ML-r²SCANh gives La2HfP2O2 (P-4m2, no. 115) (remark: without LO-TO splitting) a highest zone-center phonon of 514 cm⁻¹.
ML-DFT-r2SCAN gives CsMnO4 (Pnma) (remark: without LO-TO splitting) a highest zone-center phonon of 1021 cm⁻¹.
ML-DFT-r2SCAN gives Ba(BH4)2 (Cc, no. 9) (remark: without LO-TO splitting) a highest zone-center phonon of 2566 cm⁻¹.
ML-r²SCANh predicts that Be15FeS16 (I-43m, no. 217) (remark: without LO-TO splitting) has a highest zone-center phonon of 643 cm⁻¹.
ML-r²SCANh gives CaGa2SiSe6 (P1, no. 1) (remark: without LO-TO splitting) a highest zone-center phonon of 423 cm⁻¹.
ML-DFT-r2SCAN predicts that ClPt2Ge2 (P4mm, no. 99) (remark: without LO-TO splitting) has a highest zone-center phonon of 267 cm⁻¹.
ML-DFT-r2SCAN gives Ni2Ga3 (P4/m, no. 83) (remark: without LO-TO splitting) a highest zone-center phonon of 277 cm⁻¹.
ML-r²SCANh predicts that Pb3V2O8 (R-3m, no. 166) (remark: without LO-TO splitting) has a highest zone-center phonon of 896 cm⁻¹.
ML-r²SCAN+rVV10 predicts that SnBr3 (R-3m, no. 166) (remark: without LO-TO splitting) has a highest zone-center phonon of 214 cm⁻¹.
ML-r²SCAN+U gives TiMo3WO10 (Aem2, no. 39) (remark: without LO-TO splitting) a highest zone-center phonon of 793 cm⁻¹.
ML-r²SCAN+U predicts that MnCl2 (Pnnm, no. 58) (remark: without LO-TO splitting) has a highest zone-center phonon of 274 cm⁻¹.
ML-HSEsol predicts that BaCe2NiS5 (I4/mcm, no. 140) (remark: without LO-TO splitting) has a highest zone-center phonon of 394 cm⁻¹.